Estimates, from a fitted model

# ML-estimated band gap E_g [eV]; ML-estimated highest phonon frequency [wavenumbers]; ML-estimated volume per atom [Å³]; ML-estimated polycrystalline bulk modulus [GPa]
NaAlCd2Se4 2.50, 365, 27, 42
Li3Mg5VTe4Se5 1.52, 377, 27, 32
CuCaHgGeTe4 0.70, 234, 29, 36
Li0.0225Cu0.7275Ag0.2InTe2 0.95, 229, 30, 40
Si0.99Ag0.01S2 3.38, 613, 24, 19
Tl2Sn0.95In0.05As2S6 [P-3] 1.68, 376, 25, 25
CuFTeZn 1.58, 294, 17.5, 56
PbH8Re2O12 3.47, 2623, 11.7, 24
LuZnAsO 1.79, 473, 16.7, 100
Rb4Hf3Se14 1.92, 270, 30, 23
Cd3Se2MoO10 3.97, 892, 14.5, 55
NiCl2O6 4.60, 1211, 13.4, 28
Zn0.02Cd0.98S 2.45, 295, 25, 61
BiP2N3SCl10 2.70, 1161, 26, 11
CsNd3GeS7 2.81, 416, 25, 49
cesium tetrabromothallate(III) 2.45, 203, 39, 10
Sr2Ni0.39Zn0.61TeO6 3.89, 770, 12.6, 130
DyH2BrO5 4.77, 2065, 12.2, 53
Cs2SnI4.5Cl1.5 [Fm-3m] 1.58, 223, 41, 10
ScAlSe3 2.07, 404, 25, 36
CaCd2N2 1.23, 421, 15.0, 110
Sr2Cd(SO3)3 4.98, 1044, 14.6, 51
Gd0.86Bi0.14FeO3 2.09, 665, 11.8, 180
Ta3AgS3O12F4 3.21, 1176, 14.9, 36
Zr0.25Ti0.75O2 [No. 14] 3.37, 816, 10.7, 180
KSmTe2 2.19, 146, 36, 29
YAgZrS4 1.83, 361, 23, 72
AlIn2GaAs4 1.19, 360, 25, 66
PdMo0.9Re0.1O4 1.51, 909, 13.7, 57
Ca2Fe2O7 0.66, 681, 11.2, 140
HfMn2CoNb2O15 1.61, 989, 14.5, 72
Pd0.6Cu0.4SeO3 [C2/m] 2.43, 822, 14.0, 34